All results below come from a machine-learned surrogate that estimates what the named method would give; none is a calculation or measurement. Some random noise has been added.

If you need the binding energy E$_{b}$ (neutral defects, positive means attraction) for a vacancy of Si next to Be on Si's site in zinc-blende SiGe (F-43m, an ordered alloy), ML-estimated HSE06 gives about 0.5 eV.
At the ML-estimated HSE06 level, the interstitial detachment energy (cost of moving the added interstitial far from the cluster, all species neutral) for a monovacancy with one Se substituted in its first shell in diamond cubic Si (Fd-3m) after capturing a single H interstitial is 2.4 eV.
The ML-estimated HSE06 incremental binding energy (separate cluster and interstitial minus the combined complex, all neutral) for the Hf_i defect added to the vacancy-dopant cluster C2V in diamond-cubic Ge is about 5.7 eV.
The binding energy (positive if they attract) (between neutral defects) obtained with ML-estimated HSE06 for substitutional Hf on the Ge site adjacent to the Na interstitial in zinc-blende SiGe (atomically ordered alloy) is about 1.1 eV.
